Surrogate-model predictions

Substitutional tin on the silicon site next to the cobalt interstitial (Sn_{Si}–Co_{i}) in 4H-silicon carbide was studied in surrogate hybrid DFT (HSE06) (remark: shallow levels aren't counted), where its transition level above valence band (0/-1) equals 2.98 eV.